Estimates, from a fitted model

ML-estimated ε_0:
FeMoF9 6.6
H6C2Hg2NiO8 7.1
Ba2DyTa0.15Nb0.85Ce0.018O6.04 40
SrBaSi 27
SrSnSi3O9 (P-6c2) 7.3
Ca4ErBi3O10 20
NaTi1.8BiRu0.2O6 (R3c) 110
Na1.19Ag0.81MoO4 (Fd-3m) 8.0
CeH2SO6 9
NaZn2I2Cl3 5.6
Rb9Ho4Ta3S18 12
YFe2O5 19
gadolinium titanium niobate (GdTiNbO6) 31
K6Be3B4O12 6.1
EuHfAgO4 18
As0.8Hf0.2N0.5O1.5 10
AsTiAlO6 15
CaIF 8
FeBi2S4 36
Ag3PS3 (R3c) 16
Ba2Li3Ga4As3O17 10
MgZr(GeO3)3 9
NaTa0.999Nb0.001O3 150
Li2ZrMnSe2O7 11
Ca4EuAl3O10 13
HClO4 (Pnma) 5.1
GdNbSnO6 21
Sr0.92Ba1.08MnSi2O7 9
Li3CaSnH9O9 9
ErVRuO6 15
ScAl4Cd2Cl19 4.7
SrZr(GeO3)3 10